Estimated by a model fitted to DFT

1. silicon-I, B–Cl complex (B_Si–Clᵢ): ML-hybrid DFT (HSE06) binding energy (energy released on pairing) for p-type limit, EF = Ev 0.77 eV
2. SiC (F-43m), Bi migration by the vacancy mechanism, 3C, on C's site, paired with a vacancy of C, charge -2: ML-predicted hybrid DFT (HSE06) migration barrier 5.04 eV
3. ferroelectric orthorhombic hafnium oxide, Be–N complex (Be_Hf–N_O): surrogate hybrid DFT (HSE06) (remark: shallow levels aren't counted) transition level ε(2-/-) measured from the VBM 2.73 eV
4. 2H-WSe2 (P63/mmc), Ca on W's site next to Re on W's site: ML-estimated hybrid DFT (HSE06) binding energy (energy released on pairing) for Ca_W²⁻ + Re_W⁺ ⇌ (Ca_W–Re_W)⁻ 0.96 eV
5. diamond-cubic germanium (Fd-3m), Au–N complex (Au_Ge–N_Ge): ML-estimated hybrid DFT (HSE06) binding energy (energy released on pairing) for Au_Ge⁻ + N_Ge⁻ ⇌ (Au_Ge–N_Ge)²⁻ 1.01 eV
6. monoclinic IGZO (P2/m), Be–Ga complex (Be_In–Ga_O), chemically ordered alloy: ML-estimated hybrid DFT (HSE06) (remark: shallow levels aren't counted) transition level ε(2+/4+) measured from the VBM 1.44 eV
7. cubic zinc selenide (F-43m), diffusion of interstitial W, zinc-blende, neutral charge state: ML-DFT (r2SCAN) migration barrier 1.15 eV
8. CuAu-I ordered InGaAs₂, Nb–Sc complex (Nb_In–Sc_In), chemically ordered alloy: ML-hybrid DFT (HSE06) binding energy (energy released on pairing) for Nb_In⁰ + Sc_In⁰ ⇌ (Nb_In–Sc_In)⁰ 0.04 eV
9. cubic carbon (Fd-3m), Pd–C complex (Pd_C–Cᵢ): surrogate hybrid DFT (HSE06) binding energy (energy released on pairing) for Pd_C⁻ + Cᵢ⁰ ⇌ (Pd_C–Cᵢ)⁻ 4.29 eV
10. hexagonal boron nitride, Sr–Na complex (Sr_B–Naᵢ): ML-estimated hybrid DFT (HSE06) (remark: shallow levels aren't counted) transition level ε(+/2+) measured from the VBM 0.29 eV
11. β-silicon nitride, As–K complex (As_Si–K_Si): surrogate hybrid DFT (HSE06) binding energy (energy released on pairing) for As_Si⁺ + K_Si³⁻ ⇌ (As_Si–K_Si)²⁻ 2.06 eV
12. wurtzite GaN (P63mc), Ge on Ga's site next to Hf on Ga's site: surrogate hybrid DFT (HSE06) binding energy (energy released on pairing) for n-type limit, EF = Ec -0.43 eV